Values estimated by a neural network for possibly hypothetical materials (not simulated directly):

compound & symmetry & theory & RI at 589 nm (along c) \\
\hline
Hf$_3$Mg$_4$TiF$_{24}$ & C2/m & ML-r2SCAN+U shifted to the HSE06 gap & 1.5 \\
Cs5TaO4F2 & Amm2 & ML-r2SCAN+rVV10 shifted to the HSE06 gap & 1.7 \\
CsBaTaS$_4$ & Pnma & ML-r2SCAN+rVV10 shifted to the HSE06 gap & 2.3 \\
TcInTaO6 & P312 & ML-r2SCAN+U shifted to the HSE06 gap & 2.3 \\